Estimates, from a fitted model

# ML-estimated Debye temperature θ_D [kelvin]; ML-estimated polycrystalline bulk modulus [GPa]; ML-estimated thermal conductivity κ [W/(m K)]
Mo2N3Zr2, 540 252 14.6
Nb3.99Mo0.01As3, 363 138 7.4
Bi2NiPd, 185 92 29.1
Ga0.8Ti0.2, 356 89 30.2
NOTi, 665 195 7.2
CeIN, 205 35.6 3.74
CoRu4Rh12, 467 268 70
Sr2Dy(CuO2)4, 374 118 3.90